Output of a DFT surrogate.

With ML-r2SCAN with hybrid band edges, we obtain for amorphous Ge0.6Si0.4O1.02N0.25 on GaN (remark: a learned potential made the glass; this method failed a lab check) an electron barrier of 1.8 eV. Calculations on the a-Ta<sub>0.6</sub>Ti<sub>0.4</sub>O<sub>2.3</sub>/1L MoS<sub>2</sub> insulator-semiconductor interface with ML-r2SCAN with hybrid band edges (remark: a learned potential made the glass; this method failed a lab check) yield an electron barrier of 0.8 eV. Calculations on the a-Be<sub>0.6</sub>Ti<sub>0.4</sub>O<sub>1.4</sub>/1L WS<sub>2</sub> insulator-semiconductor interface with ML-r2SCAN with hybrid band edges (remark: a learned potential made the glass; this method failed a lab check) yield an electron barrier of 0.9 eV. Calculations on amorphous Al0.7Ce0.3O1N0.43 on GaN with ML-r2SCAN with hybrid band edges (remark: a learned potential made the glass; this method failed a lab check) yield an electron barrier of 1.0 eV. Calculations on amorphous Lu0.6P0.4O1.9 on GaN with ML-r2SCAN with hybrid band edges (remark: a learned potential made the glass; this method failed a lab check) yield an electron barrier of 3.1 eV. With ML-r2SCAN with hybrid band edges, we obtain for the a-Si<sub>0.6</sub>Al<sub>0.4</sub>N<sub>1.2</sub>/4H-SiC insulator-semiconductor interface (remark: a learned potential made the glass; this method failed a lab check) an electron barrier of 1.0 eV. Calculations on the a-Y<sub>0.9</sub>B<sub>0.1</sub>O<sub>1.5</sub>/GaN insulator-semiconductor interface with ML-r2SCAN with hybrid band edges (remark: a learned potential made the glass; this method failed a lab check) yield an electron barrier of 1.6 eV. Calculations on the a-Al<sub>0.7</sub>Sr<sub>0.3</sub>O<sub>0.82</sub>N<sub>0.35</sub>/GaN insulator-semiconductor interface with ML-r2SCAN with hybrid band edges (remark: a learned potential made the glass; this method failed a lab check) yield an electron barrier of 1.7 eV.